Surrogate-model predictions

{"formula": "monoclinic ZrO2", "sg": "P21/c", "case": "Sr on Zr's site next to interstitial N", "xc": "surrogate HSE06", "binding energy (positive if they attract) (Sr_Zr(-2) + N_i(+1) → Sr_Zr–N_i(-1)) [eV]": 1.08}
{"formula": "ZnO", "sg": "P63mc", "case": "Sn migration by the vacancy mechanism, wurtzite, on Zn's site, paired with a vacancy of Zn, charge -2", "xc": "estimated r²SCAN", "migration barrier [eV]": 1.3}